Properties predicted by machine learning for real and hypothetical materials (not simulated directly):

Compound  Symmetry  Method  Result
AgCd2GaSe4  I-42m  ML-r²SCAN+rVV10 shifted to the HSE06 gap  refractive index at 589 nm 2.9
TiCoNi2  P4/mmm  ML-DFT-r2SCAN  reflectance at 450 nm 66 %
Ca9Zr3Sc6GaAs19  Cm  ML-DFT-r2SCAN  wavelength of the dip in reflectivity 477 nm
Sr2Sc4Re3O2  I4/mmm  ML-DFT-r2SCAN  stiffness coefficient c44 43 GPa
Rb3IBrCl  P-3m1  ML-r²SCAN+rVV10 shifted to the HSE06 gap  absorption coefficient at 589 nm from direct transitions 0 per μm
SnSbAsS  Pmm2  ML-r²SCAN+rVV10  DOS at EF with SOC 0.08 per eV per atom
Ca3BiFe2O9  P-3m1  ML-r²SCAN+U  K 153 GPa
LaNiAl4  Cmcm  ML-DFT-r2SCAN  reflectance at 450 nm 58 %
Ag2SiTe3  Cmc21  ML-r²SCAN+rVV10 and r²SCAN  longitudinal piezoelectric g constant maximised over direction 29 mV m/N
NaAg2Br3  Pmmn  ML-r²SCAN+rVV10 shifted to the HSE06 gap  Δn at 589 nm 0.04
Ba11LaNbB6N16  P-1  ML-DFT-r2SCAN  ΣI_IR 31476 km/mol
Ca7La14In2Rh7Au  P-1  ML-DFT-r2SCAN  Poisson's coefficient ν 0.32